Estimates, from a fitted model

compound | ML-estimated atomic volume Ω [Å³]
Na3BSb2 is 28.4
Cs3(Ag4Se3)2 is 26.5
BaNa2V2NiTe8 is 29.7
NaBaMn2F7 is 14.21
Cr3V2Si3O12 is 10.08
Mg0.1Fe1.9SiO4 is 10.82
KB is 28.3
Sr2Fe2Se2OF2 is 17.34
KCaSb (P4/nmm) is 37.1
HoCo2O5 is 10.74
NdCrSeSO is 17.71
Ag2SnC3O9 (P63/m) is 11.97
CuSiP2 (Cmcm) is 17.28
Sb4O7 is 14.57
MgSbPt5 is 16.14
KMg4As3O12 is 12.43
Mg0.7Al0.3B2 is 9.21
KCl0.8P0.2O3 is 16.68
SnP2H6O10 is 10.07
Ba2Sm2Cr4O11 is 12.30
K2TiO3 is 16.61
ScVSe2S8 (P21/c) is 23.5
CsLaCl3 is 33.9
Tl2Fe2(SeO4)3 is 15.04